Surrogate-model predictions for possibly hypothetical materials

Q: What does ML-r2SCAN+rVV10 give for orthorhombic Sr₃TiSn₃Se₈ (Cmc2₁, No. 36)?
A: The bulk modulus B0 is 37.0 GPa.

Task: estimate the ML-r²SCAN result for orthorhombic BaNiOTe (Cmcm, No. 63).
Answer: bulk modulus B0 52 GPa

Task: estimate the ML-r²SCAN result for rhombohedral Ta₉Co₂Re₂Ni₆Sn₆ (R3m, No. 160).
Answer: bulk modulus B0 197 GPa

Task: estimate the ML-r2SCAN+rVV10 result for monoclinic KLi₃Si₄O₁₀ (C2/m, No. 12).
Answer: bulk modulus B0 55 GPa

Task: estimate the ML-r2SCAN+D4 result for monoclinic ScSbS₃ (P2₁/m, No. 11).
Answer: bulk modulus B0 32.9 GPa

Q: What does ML-r²SCAN give for monoclinic NaAg₂Sb₂ (C2/m, No. 12)?
A: The bulk modulus B0 is 46.2 GPa.

Task: estimate the ML-r²SCAN result for orthorhombic Nb₇Al₈Zn₂Tc₇Pd₃ (Pmm2, No. 25).
Answer: bulk modulus B0 197 GPa

Task: estimate the ML-r²SCAN result for ScCr6Au6 (Pmm2).
Answer: bulk modulus B0 119 GPa